The following values are all machine-learning estimates of the named functional's results, rather than calculations or measurements. Some random noise has been added.

For the interfacial segregation energy of Co at an interstitial site at the interface between CaGe and Ge (110) (remark: an idealized interface), ML-estimated r2SCAN meta-GGA yields -1.17 eV.
The ML-estimated r2SCAN meta-GGA data give the work of separation after relaxation for the interface between Fe (110) and B-terminated TiB2 (0001) containing N at a coverage of 0.67 ML (remark: not checked against measurements) as 2.0 J/m^2.
Using ML-estimated HSE06 hybrid DFT, we find that the binding energy of the complex (neutral pair from neutral constituents, positive = bound) for Br on Te's site next to interstitial O in zinc-blende CdTe (F-43m) is 1.17 eV.
Modelling a substitutional Bi atom at the interface that Si (110) forms with Ta (remark: an idealized interface) with ML-estimated r2SCAN meta-GGA, one finds that the dopant segregation energy (positive if the dopant prefers the semiconductor interior to every interface site) is -1.0 eV.
Turning to As substituting for S immediately neighbouring a single Li adatom in 1L-MoS2, the ML-estimated HSE06 hybrid DFT binding energy (separated minus paired, all defects neutral) amounts to 2.2 eV.
What does ML-estimated HSE06 hybrid DFT give for the pair binding energy (positive = bound) for neutral pair from neutral constituents of Sn_{Ge}–Pt_{i} in zinc-blende SiGe (ordered alloy)? 0.7 eV.
The value we adopt for the ML-estimated r²SCAN+rVV10 relaxed work of separation (cost per unit area of detaching the film, with the impurity on the more favourable face) of the CuPd (110)/rutile-structured GeO2 (110) interface with B at 0.38 monolayer coverage (remark: this method failed a lab check: a work of adhesion's change between two substrates) is 1.8 J/m^2.
The ML-estimated r²SCAN+rVV10 impurity-modified work of separation for Pt (111) deposited over S impurities at 6.8e14 cm⁻² on PdCoO2 (01-12) (remark: this method has passed no lab check, and failed one on pairs that react) is 0.78 J/m^2.
Within ML-estimated r2SCAN meta-GGA, the film-substrate work of separation (including relaxation, with the impurity remaining on the surface where it is more stable) for the Zn (0001)/V-terminated V3Si (111) junction incorporating 5.3 O atoms per square nanometre (remark: not checked against measurements) comes to 1.1 J/m^2.
Question: For the P-on-Si substitution at the Si (001) face beneath a layer of AuCu (remark: an idealized interface), what is the bulk-to-interface segregation energy in ML-estimated r2SCAN meta-GGA? Answer: about -0.8 eV.
The energy of segregation (dopant at the optimal interface site minus dopant in the semiconductor) for the P-on-Ge substitution at the interface that Ge (110) forms with Ag (fcc) (remark: an idealized interface), according to ML-estimated r2SCAN meta-GGA, is about -1.1 eV.
Question: For a substitutional B atom located at the Si (001)/WC boundary (remark: an idealized interface), what is the interfacial dopant segregation energy in ML-estimated r2SCAN meta-GGA? Answer: -1.1 eV.
The short answer is that the ML-estimated HSE06 hybrid DFT incremental interstitial binding energy for a vacancy whose nearest neighbours include four Be in diamond-cubic germanium (Fd-3m, #227) with the O_i defect attached (remark: all defects neutral) is about 3.3 eV.
ML-estimated r2SCAN meta-GGA predicts the work of adhesion (energy per area to part the interface into relaxed surfaces, leaving the impurity where the energy is lower) for the Ir (111)/Ti-terminated Ti5Si3 (10-11) junction incorporating an amount of N equivalent to 0.37 ML (remark: not checked against measurements) to be 3.26 J/m^2.
The table lists the ML-estimated r2SCAN meta-GGA segregation energy (best interface site versus semiconductor bulk, negative values favour pile-up) for a-Zr0.6Tm0.4O1.54N0.17 on Si (001) with the O interstitial at the interface (remark: an idealized interface; a learned potential made the glass) as -1.4 eV.
Turning to an extra B atom between lattice sites attached to a vacancy with three N on neighbouring lattice sites in diamond cubic Si (Fd-3m) (remark: all defects neutral), the ML-estimated HSE06 hybrid DFT incremental interstitial binding energy amounts to 3.0 eV.
[ML-estimated r2SCAN meta-GGA] The energy of segregation (dopant at the optimal interface site minus dopant in the semiconductor) for Nb3Ge (A15) on Si (111) with the Ge-on-Si substitution at the interface (remark: an idealized interface) is 0.0 eV.
